Machine-learning estimates, not calculations

ML-r²SCAN+rVV10 predicts that Cd(0001) on Sn-ended Ti2SnC(0001) (211 MAX structure) (remark: this method has passed no lab check, and failed one on pairs that react) has a work of separation of 1.18 J/m².
ML-r²SCAN+rVV10 gives a Ni(111) coating on SrHfO$_{3}$(001) (remark: this method failed a lab check: a work of adhesion's change between two substrates) a work of separation of 1.55 J/m².
ML-r²SCAN+rVV10 predicts that Pnma Co2Si(001) on P63/mmc Ru(0001) has a work of separation of 4.63 J/m².
ML-r²SCAN+rVV10 predicts that P4/nmm ZrS(001) on I41/a CaMoO4(001) (remark: this method failed a lab check: work of separation) has a work of separation of 1.36 J/m².